# Estimates from a network trained on simulations for real and hypothetical materials (not simulated directly)

Formula  Theory  Remark  Work of interfacial separation [J/m2]
P63mc InN(11-20) on Cmcm ScSi(010)  ML-r2SCAN+rVV10  this method failed a lab check  2.3
trigonal SiO2 (01-11) grown on tetragonal Ba2SnO4 (001)  ML-r2SCAN+rVV10  this method failed a lab check  1.6
NaCl-type NdSb (100) grown on tetragonal Cu2S (101)  ML-r2SCAN+rVV10  this method failed a lab check  1.1
α-Ti3AlC2 (0001) grown on orthorhombic Zn2SnO4 (010) [spinel (110)], coincidence cell 2  ML-r2SCAN+rVV10  this method failed a lab check  5.0
tetragonal AlInP2 (112) [zincblende (110)] grown on cubic antiperovskite Ca3PN (110)  ML-r2SCAN+rVV10  this method failed a lab check  1.0
cubic ScAl3 (100) grown on orthorhombic BaBr2 (001)  ML-r2SCAN+rVV10  this method failed a lab check  0.5
cubic Ti2C (100) grown on tetragonal Nb3Si2 (110)  ML-r2SCAN+rVV10  this method failed a lab check  3.8
orthorhombic Ag2SeO4 (111) grown on rhombohedral Al2O3 (01-12), coincidence cell 2  ML-r2SCAN+rVV10  this method failed a lab check  1.2
P63/mmc ZrNi3(10-10) on Cmm2 V2MoO8(010)  ML-r2SCAN+rVV10  this method failed a lab check  3.2
hexagonal BN (0001) grown on tetragonal LuPO4 (110), coincidence cell 2  ML-r2SCAN+rVV10  this method failed a lab check  0.3
hexagonal PtSb (10-10) grown on cubic SrF2 (111)  ML-r2SCAN+rVV10  this method failed a lab check  0.3
α-BiNbO4 (010) grown on cubic GaAs (100)  ML-r2SCAN+rVV10  this method failed a lab check  1.0
α-Al (111) grown on cubic SrO (100)  ML-r2SCAN+rVV10  this method failed a lab check  0.9
orthorhombic ZnSb (001) grown on cubic Si (110), coincidence cell 3  ML-r2SCAN+rVV10  this method failed a lab check  1.5
Aem2 Bi2TeO5(100) on I-42m Cu2CdGeTe4(001)  ML-r2SCAN+rVV10  this method failed a lab check  0.4
trigonal HfS2 (0001) grown on tetragonal MgF2 (100), coincidence cell 2  ML-r2SCAN+rVV10  this method failed a lab check  0.2